| Formula | Space group | Method | Energy distance from the lowest conduction band to the next [eV] |
|---|---|---|---|
| trigonal KCaScCl6 | P-31c | ML-r2SCAN+rVV10 | 0.0 |
| tetragonal Cs8Rb4Se3S3 | P4/mmm | ML-r2SCAN+rVV10 | 0.3 |
| rhombohedral Na4Rh3IrS8 | R-3m | ML-DFT-r2SCAN | 0.3 |
| monoclinic Cu2TiO4 | C2/m | ML-DFT-r2SCAN | 0.2 |
| orthorhombic BeZn2S3 | Fdd2 | ML-DFT-r2SCAN | 0.2 |
| monoclinic BaB2O4 (BBO) | P21/c | ML-r2SCAN+rVV10 | 0.1 |
| orthorhombic InAgGe3Te5 | Cmmm | ML-r2SCAN+rVV10 | 0.3 |
| cubic BaSi2Se5 | Fd-3m | ML-r2SCAN+rVV10 | 0.0 |
| tetragonal Na2ZnSiTe4 | I-42m | ML-r2SCAN+rVV10 | 2.3 |
| orthorhombic Tl2Pt3Se4 | Fmmm | ML-DFT-r2SCAN | 0.6 |
| trigonal Cs3BiV2O8 | P-3m1 | ML-DFT-r2SCAN | 0.0 |
| Rb5PaSe5 | C2/m | ML-r2SCAN+rVV10 | 0.1 |
| CsAgF6 | I-4 | ML-DFT-r2SCAN | 0.2 |
| B2P2As2Br4Cl6 | Cmce | ML-r2SCAN+rVV10 | 0.0 |
| monoclinic Cs2UO2(NO3)4 | P21/c | ML-r2SCAN+rVV10 | 0.0 |
| monoclinic PbSc2Te4 | P2/m | ML-DFT-r2SCAN | 0.2 |
| Sr3GeH4Se2O14 | C2/c | ML-r2SCAN+rVV10 | 0.9 |
| orthorhombic RbNa2I2Cl | Cmcm | ML-r2SCAN+rVV10 | 1.0 |
| Li5ZrP3 | C2/c | ML-DFT-r2SCAN | 0.3 |
| Ag3ThF7 | Cm | ML-DFT-r2SCAN | 2.7 |
| monoclinic B8H18Si2 | P21/c | ML-r2SCAN+rVV10 | 0.0 |
| hexagonal CsRb4KSb2 | P-6m2 | ML-r2SCAN+rVV10 | 1.8 |
| monoclinic C6H10N2Ca2O10S2Mg | P21/c | ML-r2SCAN+rVV10 | 0.0 |
| monoclinic Rb2TlSbCl6 | P21/c | ML-r2SCAN+rVV10 | 0.0 |
| monoclinic Ba2Mg(BO3)2 | C2/m | ML-DFT-r2SCAN | 0.5 |
| rhombohedral Na2TiO3(SeO3) | R3 | ML-DFT-r2SCAN | 0.5 |
| AgY5Se8 | P-42m | ML-r2SCAN+rVV10 | 0.1 |
| monoclinic KCaCdBr5 | C2/c | ML-r2SCAN+rVV10 | 0.9 |
| tetragonal YBiO2Br2 | P4mm | ML-r2SCAN+rVV10 | 1.7 |
| triclinic Ba9Mn3Te2S9O | P-1 | ML-r2SCAN+rVV10 | 0.2 |
| monoclinic C15H17NO | P21 | ML-r2SCAN+rVV10 | 0.0 |
| tetragonal FrRb3H4 | I4/mmm | ML-r2SCAN+rVV10 | 0.3 |